Estimates, from a fitted model

For each compound: ML-estimated bulk modulus [gigapascals]; ML-estimated formation enthalpy [eV/atom]; ML-estimated atomic volume [Å³/atom]
K2Sr(CO3)2 = 41 -2.23 14.65
Ca2.1Ir11.9As7 = 210 -0.41 15.95
Rb0.05K0.95As4ClO6 (P6/mmm) = 23 -1.49 17.70
Cs4HgBr6 = 11 -1.69 40.8
Y2GaS = 80 -1.53 22.5
Re2Se0.4O6.6 = 53 -1.50 15.13
GdAsSe = 80 -1.58 22.7
YbFeGe3 = 90 -0.43 17.79